Surrogate-model predictions

Compound; Symmetry; Case; Theory; Result
2H-aluminum nitride; -; (Cl_N–Fe_i) defect complex; ML-hybrid DFT (HSE06); binding energy Eb (positive if bound) for EF at midgap -0.45 eV
wurtzite GaN; P63mc; Ca on Ga's site next to Cu on Ga's site; surrogate hybrid DFT (HSE06); binding energy Eb (positive if bound) for Ca_Ga′ + Cu_Ga′′ -> (Ca_Ga-Cu_Ga)′′′ -0.83 eV
BN; F-43m; Ga on B's site next to interstitial Cl; ML-predicted hybrid DFT (HSE06); binding energy Eb (positive if bound) for EF at the VBM 0.3 eV
rutile tin dioxide; -; (Hf_Sn–Si_Sn) defect complex; ML-hybrid DFT (HSE06); binding energy Eb (positive if bound) for Hf_Sn^{•} + Si_Sn^{•} -> (Hf_Sn-Si_Sn)^{••} 0.21 eV